These notes report only estimates from a machine-learned model of what the named methods would give, not calculations or measurements. Some random noise has been added.

The ML-estimated HSE06 functional places the pairing energy (energy released on pairing) for neutral pair from neutral constituents for the complex formed by an aluminum substitutional and a calcium substitutional in diamond cubic silicon (Fd-3m) at 1.1 eV.
Property: relaxed separation work (lower of the values for leaving the impurity on the film or on the substrate); system: the Pt (001)-on-O-terminated delafossite-type PdCoO2 (0001) interface carrying 1/3 ML of sulfur (remark: this method has passed no lab check, and failed one on pairs that react); ML-estimated r2SCAN+rVV10 value: 0.62 J m⁻².
Evaluating the binding energy of the complex (neutral pair from neutral constituents, energy released on pairing) for C on O's site next to interstitial Li in theta-Al2O3 (C2/m) with ML-estimated HSE06 gives 2.6 eV.
Density functional theory with ML-estimated r2SCAN puts the energy of segregation (dopant at the optimal interface site minus dopant in the semiconductor) for one carbon atom in an interstitial position at the interface of Al0.6Si0.4O1.7 on Si (100) (remark: an idealized interface; a learned potential made the glass) at about -1.22 eV.
Checked the ML-estimated r2SCAN+rVV10 relaxed film-substrate work of separation for Au (111) on baryte-type BaSO4 (100) with 3.5 atoms/nm² of carbon trapped beneath the film (remark: this method failed a lab check: a work of adhesion's change between two substrates) and got 0.2 J m⁻².
Based on ML-estimated HSE06, the neutral-pair binding energy for one nickel atom adsorbed on the sheet adjacent to phosphorus occupying one S site in ML MoS2 is estimated at about 2.6 eV.
Note on the Cr (110)/SiO2 (111) (α-cristobalite type) boundary decorated with 10.5 atoms/nm² of aluminum (remark: not checked against measurements): relaxed film-substrate work of separation with ML-estimated r2SCAN is about 1.6 J m⁻².
